Im-3m niobium(100) contact to F-43m cadmium sulfide (100) by ML-r2SCAN+rVV10 with HSE06 band edges (remark: this method failed a lab check) => n-type Schottky barrier 0.35 eV
Imm2 copper germanium telluride (010) contact to R-3c chromia(01-12) by ML-r2SCAN+rVV10 with HSE06 band edges (remark: this method failed a lab check) => n-type Schottky barrier 2.01 eV
I4₁md niobium phosphide (001) contact to R-3m strontium nitride iodide (0001) by ML-r2SCAN+rVV10 with HSE06 band edges (remark: this method failed a lab check) => n-type Schottky barrier 0.85 eV
Cmcm SrSn(111) contact to Pnma thorium diselenide (001) by ML-r2SCAN+rVV10 with HSE06 band edges (remark: this method failed a lab check) => n-type Schottky barrier 0.09 eV
Im-3m molybdenum(110) contact to P2₁/c barium orthotitanate (010) by ML-r2SCAN+rVV10 with HSE06 band edges (remark: this method failed a lab check) => n-type Schottky barrier 2.30 eV
Im-3m Ir3Ge7(110) on P3221 SiO2(01-11) by ML-r2SCAN+rVV10 with HSE06 band edges (remark: this method failed a lab check) => n-type Schottky barrier 3.89 eV
I4/mcm pentatungsten trisilicide (110) contact to P6₃/mmc barium nickelate (10-10) by ML-r2SCAN+rVV10 with HSE06 band edges (remark: this method failed a lab check) => n-type Schottky barrier 0.50 eV
I4/mmm hafnium dihydride (101) contact to Fm-3m magnesium oxide (100), fit 2 by ML-r2SCAN+rVV10 with HSE06 band edges (remark: this method failed a lab check) => n-type Schottky barrier 2.59 eV
Fm-3m cobalt disilicide (111) contact to R-3c aluminum fluoride (0001) by ML-r2SCAN+rVV10 with HSE06 band edges (remark: this method failed a lab check) => n-type Schottky barrier 3.56 eV
P6₃/mmc rhenium(0001) contact to F-43m indium arsenide (110) by ML-r2SCAN+rVV10 with HSE06 band edges (remark: this method failed a lab check) => n-type Schottky barrier -0.60 eV
Fm-3m aluminum(111) contact to P-3m1 Li₂CeN₂(0001) by ML-r2SCAN+rVV10 with HSE06 band edges (remark: this method failed a lab check) => n-type Schottky barrier 0.94 eV
Im-3m Ta(110) on P63mc CdSe(10-10) by ML-r2SCAN+rVV10 with HSE06 band edges (remark: this method failed a lab check) => n-type Schottky barrier -0.14 eV
P6₃/mmc lanthanum(0001) contact to P-31m strontium metaantimonate (11-20), fit 2 by ML-r2SCAN+rVV10 with HSE06 band edges (remark: this method failed a lab check) => n-type Schottky barrier 0.31 eV
Pm-3m NdCd(111) on Cmcm TlI(010) by ML-r2SCAN+rVV10 with HSE06 band edges (remark: this method failed a lab check; 4f levels left out) => n-type Schottky barrier 0.35 eV
I4/mcm Ta2Si(101) on F-43m LiAlGe(100) by ML-r2SCAN+rVV10 with HSE06 band edges (remark: this method failed a lab check) => n-type Schottky barrier 0.32 eV
I4/mmm TiGa₃(001) contact to P-31m cadmium metaarsenate (10-10) by ML-r2SCAN+rVV10 with HSE06 band edges (remark: this method failed a lab check) => n-type Schottky barrier 0.20 eV